Estimated by a model fitted to DFT

Within surrogate HSE06 hybrid DFT, a pair made of a Mg-on-Si substitution and a Zr-on-Si substitution in β-trisilicon tetranitride in P63/m, no. 176 is found to have a binding energy (positive if bound) for (Mg(Si)-Zr(Si))⁻² formed from Mg(Si)⁻² + Zr(Si)⁰ of 0.06 eV.
A pair made of an Al-on-Sc substitution and a C-on-Sc substitution in cubic scandium(III) oxide was studied in ML-estimated HSE06 hybrid DFT, where its binding energy (positive if bound) for EF at midgap equals 0.62 eV.
Within estimated HSE06 hybrid DFT, Mo on Ga's site next to Zr on Ga's site in beta-Ga2O3 in C2/m is found to have a binding energy (positive if bound) for Fermi level at the host's own trapped hole's level of -1.79 eV.
Within surrogate HSE06 hybrid DFT, a pair made of a Sb-on-Sn substitution and a Zr-on-Sn substitution in alpha-tin(II) oxide in P4/nmm, no. 129 is found to have a binding energy (positive if bound) for (Sb(Sn)-Zr(Sn))⁺¹ formed from Sb(Sn)⁺¹ + Zr(Sn)⁰ of 0.05 eV.
A pair made of a Cd-on-Si substitution and a C monovacancy in 3C-carborundum was studied in ML-HSE06 hybrid DFT, where its binding energy (positive if bound) for neutral defects equals 5.61 eV.
A pair made of a Nb-on-Hf substitution and a Ta-on-Hf substitution in polar orthorhombic hafnium dioxide in Pca21, no. 29 was studied in ML-estimated HSE06 hybrid DFT, where its binding energy (positive if bound) for (Nb(Hf)-Ta(Hf))⁺¹ formed from Nb(Hf)⁰ + Ta(Hf)⁺¹ equals 0.16 eV.
A pair made of a Ga-on-Ti substitution and a La-on-Ti substitution in anatase titanium(IV) oxide was studied in ML-predicted HSE06 hybrid DFT, where its binding energy (positive if bound) for (Ga(Ti)-La(Ti))⁺¹ formed from Ga(Ti)⁰ + La(Ti)⁺¹ equals 0.74 eV.
A pair made of an In-on-Ti substitution and a Sr monovacancy in tetragonal strontium titanium oxide in I4/mcm, no. 140 was studied in ML-HSE06 hybrid DFT, where its binding energy (positive if bound) for neutral defects equals 0.37 eV.
Within estimated HSE06 hybrid DFT, Al on Sn's site next to C on O's site in rutile SnO2 in P42/mnm is found to have a binding energy (positive if bound) for EF at the CBM of 0.61 eV.
Within ML-estimated HSE06 hybrid DFT, a pair made of an Ag-on-Si substitution and a Sn-on-Si substitution in α-quartz silicon(IV) oxide is found to have a binding energy (positive if bound) for (Ag(Si)-Sn(Si))⁻² formed from Ag(Si)⁻² + Sn(Si)⁰ of 0.27 eV.
Within surrogate HSE06 hybrid DFT, a pair made of a C-on-Se substitution and a Mg-on-Zn substitution in ZnSe (zinc monoselenide) is found to have a binding energy (positive if bound) for neutral defects of 0.36 eV.
A pair made of a W-on-Zr substitution and interstitial K in monoclinic zirconium oxide in P21/c, no. 14 was studied in surrogate HSE06 hybrid DFT, where its binding energy (positive if bound) for (W(Zr)-K(i))⁻² formed from W(Zr)⁻¹ + K(i)⁻¹ equals 0.57 eV.
Within estimated HSE06 hybrid DFT, a pair made of an As monovacancy and interstitial Na in GaAs (gallium monoarsenide) is found to have a binding energy (positive if bound) for (V(As)-Na(i))⁺² formed from V(As)⁺¹ + Na(i)⁺¹ of 0.27 eV.
A pair made of a Be-on-In substitution and a Li-on-Ga substitution in InGaZnO4 (indium gallium zinc oxide) in P2/m, no. 10 (long-range-ordered alloy) was studied in ML-HSE06 hybrid DFT, where its binding energy (positive if bound) for neutral defects equals 0.87 eV.
Within ML-estimated HSE06 hybrid DFT, a pair made of substitutional As and substitutional W in Ge (germanium) is found to have a binding energy (positive if bound) for (As(Ge)-W(Ge))⁰ formed from As(Ge)⁺¹ + W(Ge)⁰ + e⁻ of 0.5 eV.
A pair made of a Mg-on-Y substitution and a P-on-O substitution in cubic yttrium(III) oxide was studied in ML-estimated HSE06 hybrid DFT, where its binding energy (positive if bound) for EF at midgap equals 0.91 eV.